According to ML-r²SCAN, without spin-orbit coupling, over all directions, In12RuO20 [I23] has an effective mass of electrons of 0.260 mₑ.
At the ML-r2SCAN level, melt-quenched amorphous iron-cobalt-iridium (45 at.% Fe, 28 at.% Co and 27 at.% Ir) (remark: a learned potential made the glass; the modulus is about 15% above a fully relaxed glass's) shows a Young's modulus of 158 GPa.